Output of a DFT surrogate for possibly hypothetical materials (not calculations).

CaBaGe3(130) slab in Cmcm by ML-r2SCAN meta-GGA → work function Φ 3.23 eV
WMoSe4 in P-6m2, Nb dopant on a Mo site, at the allowed chemical potentials that minimize its formation energy by ML-r²SCAN+rVV10 with HSE06 band edges (remark: further charges may be stable) → defect formation enthalpy with the Fermi energy at midgap -0.32 eV
CoPd3Rh2C3(131) slab in Cmme by ML-RPBE → RPBE adsorption energy of Cl -0.97 eV
BeSeO3·H2O in P2_12_12_1 by ML-r2SCAN meta-GGA → static dielectric constant 5.66
V3Rh on GaP(110) by ML-r2SCAN meta-GGA → specific interface energy γi 0.68 J/m²
F-43m NdPdBi(110) on P63mc BeO(11-20) by ML-r²SCAN+rVV10 (remark: this method failed a lab check) → ideal work of separation (W_sep) 0.58 J/m²
Rh2PtSb in I4/mmm, migration of the Rh vacancy, path: the easiest by ML-r²SCAN on a learned potential's paths → diffusion barrier 2.10 eV
SrAg2SiS4 in I222 by ML-r²SCAN and r²SCAN+rVV10 → electronic contribution to the dielectric constant 5.78
MgAlSbTe in C2/c by ML-HSE06 hybrid DFT → electronic contribution to the dielectric constant 7.28
Cs2PbO2 in P-1, Ni dopant on an O site by an ML model of the study of a defect (r²SCAN+rVV10, against HSE06's band edges) (remark: further charges may be stable) → formation energy of the defect with the Fermi level at mid-gap, under growth conditions that favour it 2.30 eV
Si10H14HgN4O4 in P-1 by ML-r²SCAN+rVV10 (remark: without LO-TO splitting) → ω_max(Γ) 2919 cm-1
CaSiP2 in I-42d by ML-r2SCAN meta-GGA (remark: without LO-TO splitting) → ω_max(Γ) 500 cm-1
calcium pyroselenite in Pbcn by ML-r2SCAN meta-GGA (remark: without LO-TO splitting) → ω_max(Γ) 913 cm-1
In8Ga24SbP31 in R3m by ML-r²SCANh → estimated VBM–CBM gap 1.78 eV
interface between RhTa and a-SiO2 by ML-r2SCAN meta-GGA (remark: a learned potential made the glass; this method failed a lab check) → EWF 4.18 eV
Mg2BrI3 in R-3m, interstitial Br by ML-r²SCAN+rVV10 with HSE06 band edges (remark: further charges may be stable) → (+/0) thermodynamic transition level above the valence band edge 1.59 eV
In0.5625Ga0.4375As0.25Sb0.75/In0.25Al0.75As0.25Sb0.75 heterojunction, pseudomorphic on InP(001) by ML-HSE06 with spin–orbit coupling (remark: this method failed a lab check) → conduction-band edge of In0.25Al0.75As0.25Sb0.75 above that of In0.5625Ga0.4375As0.25Sb0.75 0.46 eV
Sb in the Co matrix (T = 500 K) by ML-r2SCAN meta-GGA → ΔG_seg at grain boundaries -0.69 eV
Cu(111)/MgF2(101) interface by ML-r²SCAN+rVV10 (remark: this method failed a lab check) → separation work 0.49 J/m²
Th4SnAs2 in Cmcm by ML-r²SCAN+rVV10 → plasma frequency 2.45 eV
LiMgTa2Se4Cl in P-6c2 by ML-r2SCAN meta-GGA → estimated VBM–CBM gap 0.80 eV
Pb2HfTiO6(110) slab in P4mm, from the bulk band edges by ML-HSE06 hybrid DFT → ionization potential (IP) 5.96 eV
ScInGa4Si2N2O2 in P21 by ML-r2SCAN meta-GGA → hole effective mass 0.45 m₀
Ti3O in R-3c, neutral O-site vacancy, O-rich conditions by ML-r2SCAN meta-GGA → E_form 6.33 eV